Estimates, from a fitted model

For BaSi2GeO6: ML-estimated static dielectric constant ≈ 9.6
We study CaTiSnO5 (space group No. 15), whose ML-estimated static relative permittivity is 33.
Figure 3. Structure of Ni3Bi2PtO8, whose ML-estimated dielectric constant is 12.